Surrogate-model predictions

compound & symmetry & case & method & result \\
\hline
diamond cubic Si & Fd-3m & interstitial copper beside interstitial chlorine & ML-estimated HSE06 & neutral binding energy 0.88 eV \\
monoclinic HfO2 & - & B substituting for Hf with interstitial F as its nearest neighbour & estimated HSE06 & pair binding energy (B_Hf(-1) + F_i(-1) → B_Hf–F_i(-2)) 0.47 eV \\